These calculated values have been blurred a little, so none is exact.

For reference, the approximate HSE06 + spin-orbit coupling electron barrier from the first layer into the second layer for the GaSb–InxAl1−xAs (x = 0.6875) heterointerface, strained to InAs (001) is -0.30 eV.
The approximate r2SCAN result for the bulk-to-interface segregation energy ΔE_seg (GaN bulk reference) of S_N at the AlN/GaN(0001) interface (areal density 2.85 × 10¹⁴ cm⁻²) is about 0.1 eV.
For a system consisting of Sn_{Si}-S_{Si} in silicon, the approximate r2SCAN minimum computed energy of the pair at 3.85 Å relative to the pair at its shortest separation (total charge +2) is 0.5 eV.
Using approximate r²SCAN+rVV10 with HSE06 band edges, we find that the hole barrier from the bottom layer into the top layer for WTeS on MoTeSe (remark: this method failed a lab check: barrier for holes) is 0.3 eV.
Estimated binding energy Eb (neutral pair from neutral constituents, positive means attraction) for Sn_{C}-Al_{C} in carbon (Fd-3m, No. 227) (approximate HSE06): about 0.6 eV.
Our approximate HSE06 estimate of the metastable (+/0) defect level below the bottom of the conduction band for v_{As}-Mg_{Ga} in gallium arsenide is about 1.48 eV.
Q: What is the approximate r2SCAN barrier to migration along the (0 0 1) plane for Cu_{i} migration in tetragonal tin monoxide (P4/nmm, No. 129, charge state +1)? A: about 0.3 eV.
For the (-/3-) defect level above the top of the valence band for Y_{Zr}-Ge_{Zr} in baddeleyite (zirconia), the approximate r2SCAN value is 3.20 eV.
